Surrogate-model predictions

formula  functional  remark  ideal work of separation (W_sep) [J m-2]
hexagonal La(0001) deposited on hexagonal CrSb(10-10)  ML-predicted r²SCAN+rVV10  -  2.3
P6/mmm SrPd5(10-10) on P42/mmc PtS(101)  ML-predicted r²SCAN+rVV10  this method failed a lab check: work of separation  2